* Se-Te-Sb-Ge glass (27 at.% Te, 26 at.% Sb and 18 at.% Ge, balance Se): ML-r2SCAN meta-GGA (remark: a learned potential made the glass) static dielectric constant 30.2
* amorphous Ta95Pt5 oxide: ML-r2SCAN meta-GGA (remark: a learned potential made the glass) static dielectric constant 19.3
* amorphous Si76B17Ba7 oxide: ML-r2SCAN meta-GGA (remark: a learned potential made the glass) static dielectric constant 4.61
* amorphous Ge26Se54Te20: ML-r2SCAN meta-GGA (remark: a learned potential made the glass) static dielectric constant 10.7
* tungsten indium silicon hafnium oxide glass (In/(W+In+Si+Hf) = 0.33, Si/(W+In+Si+Hf) = 0.19, Hf/(W+In+Si+Hf) = 0.11): ML-r2SCAN meta-GGA (remark: a learned potential made the glass) static dielectric constant 10.7
* hafnium silicon aluminum oxide glass (Si/(Hf+Si+Al) = 0.24, Al/(Hf+Si+Al) = 0.22): ML-r2SCAN meta-GGA (remark: a learned potential made the glass) static dielectric constant 12.1
* hafnium strontium oxide glass (Hf<sub>0.84</sub>Sr<sub>0.16</sub>O<sub>1.84</sub>): ML-r2SCAN meta-GGA (remark: a learned potential made the glass) static dielectric constant 17.6
* magnesium aluminum oxide glass (Mg<sub>0.8</sub>Al<sub>0.2</sub>O<sub>1.1</sub>): ML-r2SCAN meta-GGA (remark: a learned potential made the glass) static dielectric constant 9.6
* hafnium yttrium oxide glass (Hf<sub>0.92</sub>Y<sub>0.08</sub>O<sub>1.96</sub>): ML-r2SCAN meta-GGA (remark: a learned potential made the glass) static dielectric constant 19.2
* aluminum magnesium silicon oxide glass (Mg/(Al+Mg+Si) = 0.33, Si/(Al+Mg+Si) = 0.27): ML-r2SCAN meta-GGA (remark: a learned potential made the glass) static dielectric constant 7.6
* SiAlBON glass (22.8 at.% Si, 10.3 at.% Al, 3.7 at.% B, 56.2 at.% O and 6.9 at.% N): ML-r2SCAN meta-GGA (remark: a learned potential made the glass) static dielectric constant 5.06
* amorphous W68B22Sn10 oxide: ML-r2SCAN meta-GGA (remark: a learned potential made the glass) static dielectric constant 9.4
* amorphous Si38In35Cu27 oxide: ML-r2SCAN meta-GGA (remark: a learned potential made the glass) static dielectric constant 9.9
* La-Y-O glass (cation ratio La:Y = 57:43): ML-r2SCAN meta-GGA (remark: a learned potential made the glass) static dielectric constant 22.8
* Te-W-Se glass (32 at.% W and 30 at.% Se, balance Te): ML-r2SCAN meta-GGA (remark: a learned potential made the glass) static dielectric constant 16.1
* amorphous Si87Ca13 oxynitride with 15% N: ML-r2SCAN meta-GGA (remark: a learned potential made the glass) static dielectric constant 5.72